A fitted model's guesses for materials that may not exist (not simulated directly)

ML-r2SCAN meta-GGA predicts that NbCuSi in Pnma has a Drude plasma energy ħΩ_p of 2.00 eV. ML-r2SCAN meta-GGA gives Y2Tm10Ni4Sb7As3 in P-4m2 a Drude plasma energy ħΩ_p of 2.26 eV. ML-r2SCAN meta-GGA predicts that F2PtZn in F-43m has a Drude plasma frequency calculated with r2SCAN of 3.34 eV. ML-r2SCAN meta-GGA gives MgCuAgSi in F-43m a Drude plasma energy ħΩ_p of 5.95 eV. ML-r2SCAN+U gives La2Cu2BiO9 in C2/m a Drude plasma energy ħΩ_p of 1.23 eV. ML-r2SCAN meta-GGA gives Mg5Pd2Cu5 in C2/m a Drude plasma energy ħΩ_p of 6.59 eV. ML-r2SCAN meta-GGA gives PrIr2As2 in P-6m2 a Drude plasma energy ħΩ_p of 3.96 eV. ML-r2SCAN meta-GGA predicts that ScNbCr2C3 in Cm has a Drude plasma energy ħΩ_p of 2.37 eV. ML-r2SCAN meta-GGA predicts that Hf6FeRu5 in Immm has a Drude plasma energy ħΩ_p of 3.64 eV. ML-r2SCAN meta-GGA gives Mg2Al4In3Rh15 in P-42m a Drude plasma energy ħΩ_p of 3.58 eV. ML-r2SCAN meta-GGA predicts that Hf2Ta4Ga3C3 in C2/c has a Drude plasma energy ħΩ_p of 3.38 eV. ML-r2SCAN meta-GGA predicts that AgAuZn6 in Cc has a Drude plasma energy ħΩ_p of 7.38 eV.